# Surrogate-model predictions for possibly hypothetical materials (not first-principles results)

The (115) surface plane of tetragonal AlW7 in P4/mmm, #123 was studied in ML-r2SCAN meta-GGA, where its work function Φ equals 4.89 eV. monoclinic Pm47Dy16Hf in Cm, #8 was studied in ML-r2SCAN meta-GGA, where its bulk modulus K equals 33.2 GPa. tetragonal Zr2ScTi9Zn12 in I41/amd, #141 was studied in ML-r2SCAN meta-GGA, where its shear modulus G equals 58 GPa. Within ML-r2SCAN meta-GGA, monoclinic K2BaS12O12 in P2/c, #13 is found to have a heat of formation of -1.25 eV atom⁻¹. Within ML-r2SCAN meta-GGA, Ba6Ca7H26 in Immm is found to have a low-frequency dielectric constant of 12.4. A vacancy on the sulfur sublattice in tetragonal Zn2WS4 in I-42m, #121 was studied in ML-HSE06 hybrid DFT (remark: further charges may be stable), where its (+/0) CTL above the VBM equals 0.40 eV. Within ML-r²SCAN+rVV10, P4/nmm BiOBr(001) on P4/nmm NdSeF(001), fit 2 (remark: this method failed a lab check) is found to have an ideal work of separation of 0.38 J m⁻². Within ML-r²SCAN+U, UO(ZnO4) in C2/c is found to have an estimated band gap of 1.51 eV. Within ML-r2SCAN meta-GGA, Li2Ca2C in R-3m is found to have a bulk modulus K of 21.4 GPa. Within ML-r2SCAN meta-GGA, amorphous SiO2/HfO2 with a mixed-oxide dipole layer (75% Zr, 25% Nd) (remark: a learned potential made the glass; this method failed a lab check; the HfO2 is largely crystalline) is found to have a threshold-voltage change (ΔV_TH) of -0.225 V. Within ML-HSE06 with spin–orbit coupling, the In0.8125Al0.1875As0.625P0.375/InP heterojunction (substrate: GaSb(001)) (remark: this method failed a lab check) is found to have a VBO (first layer − the second layer) of 0.13 eV. Within ML-r²SCAN+rVV10, NiSb (10-10) on an AlF3 (0001) substrate (remark: this method failed a lab check) is found to have an ideal work of separation of 0.37 J m⁻².